Machine-learning estimates, not calculations

formula; method; remark; ideal work of separation [J/m^2]
P4₂/nmc ZrO₂(001) with a Pm-3m Pd₃Sn(100) overlayer; ML-estimated r²SCAN+rVV10; this method failed a lab check: work of separation; 1.26
R-3m CuGaO₂(01-12) with a Fd-3m C(110) overlayer; ML-estimated r²SCAN+rVV10; -; 1.84
Cmcm YGe3(010) on Fm-3m K2PtCl6(110); ML-estimated r²SCAN+rVV10; this method failed a lab check: work of separation; 2.16
Pm-3m RuAl(110) on P4/nmm BaHfN2(001); ML-estimated r²SCAN+rVV10; this method failed a lab check: work of separation; 1.14
I-4 ZnAl₂Se₄(100) with a Pmc2₁ AlInN₂(100) [wurtzite (11-20)] overlayer; ML-estimated r²SCAN+rVV10; -; 0.94
Co(0001)/LaPO₄(001) interface; ML-estimated r²SCAN+rVV10; this method failed a lab check: a work of adhesion's change between two substrates; 0.83
Pm-3m AuZn(111) with a R-3m SrSn₂As₂(0001) overlayer; ML-estimated r²SCAN+rVV10; -; 1.13
P6₃/mmc Os(10-11) with an Im-3m K(110) overlayer; ML-estimated r²SCAN+rVV10; -; 1.47
Fm-3m Ca(111) on Pnma NiGe(011); ML-estimated r²SCAN+rVV10; -; 2.4
C2/c LaNbO₄(110) with an I4₁/a SrZnF₄(101) overlayer; ML-estimated r²SCAN+rVV10; -; 1.6
Pm-3m RuAl(111) with a Fd-3m YNi₂(111) overlayer; ML-estimated r²SCAN+rVV10; -; 4.19
TiAl(101)/Ta₂Si(101) interface; ML-estimated r²SCAN+rVV10; this method has passed no lab check, and failed one on pairs that react; 3.71
P6₃/mmc Zn(10-10) with a Fm-3m Cu(111) overlayer; ML-estimated r²SCAN+rVV10; -; 2.58
Imm2 Cu2GeTe3(101) on P4/mmm FeNi(001); ML-estimated r²SCAN+rVV10; -; 2.42
Y(0001) on Si-ended CoSi(111) (FeSi structure); ML-estimated r²SCAN+rVV10; this method has passed no lab check, and failed one on pairs that react; 3.81
Cd(0001)/ScPO₄(100) interface; ML-estimated r²SCAN+rVV10; this method failed a lab check: a work of adhesion's change between two substrates; 0.42
P3₁21 GaAsO₄(0001) with a P-3m1 PtSe₂(0001) overlayer; ML-estimated r²SCAN+rVV10; this method failed a lab check: work of separation; 0.44
I41/amd CaCrO4(100) on Fm-3m Li3Sb(110); ML-estimated r²SCAN+rVV10; -; 1.45
P-3m1 MgI₂(01-11) with a Pnma LaAsTe(001) overlayer; ML-estimated r²SCAN+rVV10; -; 0.75
Pm-3n Nb3Sn(100) on Fm-3m Rb2S(110); ML-estimated r²SCAN+rVV10; this method failed a lab check: work of separation; 1.15
C2/m Hf₂Te(001) with an I4/mmm Y₂BiO₂(101) overlayer; ML-estimated r²SCAN+rVV10; -; 1
P4/mmm MnPd(110) with a Cmcm ScSi(001) overlayer; ML-estimated r²SCAN+rVV10; -; 2.85
Fd-3m LuIr2(110) on P-421c Pd4Se(100); ML-estimated r²SCAN+rVV10; -; 3.91
I4/mmm VNi₃(112) with a Pnma Ir₂Si(001) overlayer; ML-estimated r²SCAN+rVV10; -; 4.35
Hf(0001) on OsO2(101) (rutile structure); ML-estimated r²SCAN+rVV10; this method has passed no lab check, and failed one on pairs that react; 5.51
P2₁/m HfSe₃(10-1) with a Fm-3m Cu(110) overlayer; ML-estimated r²SCAN+rVV10; this method failed a lab check: work of separation; 1.58
Im-3m Mo(110) on I41/amd Sn(100); ML-estimated r²SCAN+rVV10; -; 3.26
Pnma Li₃PO₄(101) with a R-3m LaCuO₂(01-12) overlayer; ML-estimated r²SCAN+rVV10; -; 0.96
CoAl(110) on N-ended TaN(0001) (tungsten carbide structure); ML-estimated r²SCAN+rVV10; this method has passed no lab check, and failed one on pairs that react; 4.15
P-31m Li₂ZrF₆(10-10) with a P6₃/mmc Tc(0001) overlayer; ML-estimated r²SCAN+rVV10; this method failed a lab check: work of separation; 0.48
Fm-3m HgF₂(100) with a P-4m2 AlInP₂(100) [zincblende (110)] overlayer; ML-estimated r²SCAN+rVV10; -; 3.11
R-3m RbLuS₂(0001) with a F-43m BeTe(110) overlayer; ML-estimated r²SCAN+rVV10; -; 0.21